Surrogate-model predictions

Nb5Se4(110)/Cu3Sn(001) interface / surrogate r²SCAN+rVV10 / work of separation 1.12 J/m^2
NbIr(101)/Nb3Ge(111) interface / surrogate r²SCAN+rVV10 / work of separation 3.95 J/m^2
YCu5(10-10)/CuAl2(110) interface / surrogate r²SCAN+rVV10 / work of separation 2.79 J/m^2
MoP2(010)/Zn2SnO4(011) [spinel (111)] interface / surrogate r²SCAN+rVV10 (remark: this method failed a lab check: work of separation) / work of separation 2.16 J/m^2
Ni3C(10-14)/MoB(001) interface / surrogate r²SCAN+rVV10 / work of separation 4.57 J/m^2
SrNb4O6(001)/PtSn(10-10) interface / surrogate r²SCAN+rVV10 / work of separation 1.39 J/m^2
NiSb(10-11)/SrAgP(10-10) interface / surrogate r²SCAN+rVV10 (remark: this method failed a lab check: work of separation) / work of separation 1.46 J/m^2
Im-3m Mo(100) on Fm-3m RbBr(100) / surrogate r²SCAN+rVV10 (remark: this method failed a lab check: work of separation) / work of separation 0.45 J/m^2
Fd-3m LaRu2(100) on Pnma TiSi(001) / surrogate r²SCAN+rVV10 / work of separation 3.66 J/m^2
Ba2PdF6(100)/Ag3PO4(100) interface / surrogate r²SCAN+rVV10 / work of separation 0.89 J/m^2
Fm-3m Th(100) on I4/mmm Na4OI2(001) / surrogate r²SCAN+rVV10 (remark: this method failed a lab check: work of separation) / work of separation 0.29 J/m^2
TiSe2(0001)/Sc4C3(110) interface / surrogate r²SCAN+rVV10 (remark: this method failed a lab check: work of separation) / work of separation 2.37 J/m^2
MgTi2O5(110)/AgTaF6(001) interface / surrogate r²SCAN+rVV10 / work of separation 0.76 J/m^2
Pt2Si3(10-10)/KMgH3(100) interface / surrogate r²SCAN+rVV10 (remark: this method failed a lab check: work of separation) / work of separation 0.88 J/m^2
Fm-3m HgF2(100) on P-3m1 AgScSe2(10-12) / surrogate r²SCAN+rVV10 / work of separation 1.43 J/m^2
P21212 Pd7Se4(110) on R-3m RbLaSe2(10-14) / surrogate r²SCAN+rVV10 (remark: this method failed a lab check: work of separation) / work of separation 0.92 J/m^2
TiIr3(100)/Zr(0001) interface / surrogate r²SCAN+rVV10 / work of separation 6.31 J/m^2
Sr(111) in contact with LiF(110) / surrogate r²SCAN+rVV10 (remark: this method failed a lab check: a work of adhesion's change between two substrates) / work of separation 0.52 J/m^2
Pd3Sn(100)/LaCuOS(102) interface / surrogate r²SCAN+rVV10 (remark: this method failed a lab check: work of separation) / work of separation 1.67 J/m^2
P213 CoSi(100) on I4/mmm Cs2HgO2(110) / surrogate r²SCAN+rVV10 (remark: this method failed a lab check: work of separation) / work of separation 1.11 J/m^2
YRh2(110)/Hf3AlN(010) interface / surrogate r²SCAN+rVV10 / work of separation 4.63 J/m^2
Y2BiO2(103)/Pt2B(0001) interface / surrogate r²SCAN+rVV10 / work of separation 2.11 J/m^2
cubic C(100)/Lu2O3(100) interface / surrogate r²SCAN+rVV10 / work of separation 1.57 J/m^2
Y3Ge4(001)/VN(100) interface / surrogate r²SCAN+rVV10 / work of separation 1.49 J/m^2
Pb(100)/IrO2(110) interface / surrogate r²SCAN+rVV10 / work of separation 1.8 J/m^2
TiAl(101) in contact with HfSi(210) / surrogate r²SCAN+rVV10 (remark: this method has passed no lab check, and failed one on pairs that react) / work of separation 3.04 J/m^2
Li(110) in contact with OsB2(210) / surrogate r²SCAN+rVV10 (remark: this method has passed no lab check, and failed one on pairs that react) / work of separation 2.66 J/m^2
Cmcm Hf3AlN(001) on P-62m Pd2Ge(11-21) / surrogate r²SCAN+rVV10 / work of separation 3.45 J/m^2
Lu2Si2O7(010)/BaCl2(100) interface / surrogate r²SCAN+rVV10 / work of separation 0.69 J/m^2
NiSb(10-10)/V2GaC(0001) interface / surrogate r²SCAN+rVV10 / work of separation 3.03 J/m^2
ZrSe3(001)/GaSe(0001) [P63/mmc] interface / surrogate r²SCAN+rVV10 / work of separation 0.25 J/m^2
LuMg(110)/FePt(001) interface / surrogate r²SCAN+rVV10 / work of separation 3.98 J/m^2